Rough figures, taken from calculations and perturbed at random.

In the approximate r²SCAN description of O on C's site next to a vacancy of C in C (Fd-3m), the (2+/+) CTL above the VBM is about 0.2 eV.
Note on PtSSe on ZrSeS: E_c(PtSSe) - E_c(ZrSeS) with approximate r2SCAN+rVV10 with HSE06 band edges is 1.1 eV.
For beryllium hopping between interstitial positions in Al2O3 (C2/m, θ-phase, q = +2), approximate r²SCAN gives the activation barrier for 3D migration (upper bound) as about 1.8 eV.
With the approximate HSE functional, the metastable (2+/+) CTL below the CBM for a phosphorus substitutional on silicon adjacent to a fluorine substitutional on oxygen in ZrSiO4 (I41/amd) works out to 1.44 eV.
Note on a gallium substitutional on zirconium adjacent to a gallium substitutional on zirconium in monoclinic ZrO2: complex binding energy for Ga_Zr (q = -1) + Ga_Zr (q = -1) -> (Ga_Zr-Ga_Zr) (q = -2) (energy released on pairing) with approximate r²SCAN is about -0.1 eV.
Approximate HSE puts the complex binding energy for neutral pair from neutral constituents (energy released on pairing) for a scandium substitutional on silicon adjacent to a fluorine substitutional on carbon in 4H-SiC (P63mc) at about 4.13 eV.
For reference, the approximate r²SCAN activation energy of diffusion for diffusion of rhodium-site manganese via rhodium vacancies in Rh is about 4.1 eV.
Approximate HSE energy of an interstitial in Si0.75Ge0.25 away from the interface, relative to the main interface site for interstitial bromine at the interface of silicon grown on (001)-oriented Si0.75Ge0.25 (1.66×10¹⁴ cm⁻²) (remark: the alloy is an ordered stand-in): about 0.01 eV.
Result for tellurium substituted for germanium or silicon at the interface of Si0.5Ge0.5 grown on Si(111) (1.95×10¹⁴ cm⁻²) (remark: the alloy is an ordered stand-in), approximate HSE level, E(solute at interface) − E(solute in bulk Si0.5Ge0.5): -0.09 eV.
